Estimated by a model fitted to DFT

PrMg2(111) on InP(110) was studied in ML-estimated r2SCAN+rVV10 (remark: this method failed a lab check: work of separation), where its work of interfacial separation equals 2.06 J m-2.
Within ML-estimated r2SCAN+rVV10, Ti2C(100) on Ba3TiS5(001) (remark: this method failed a lab check: work of separation) is found to have a work of interfacial separation of 1.42 J m-2.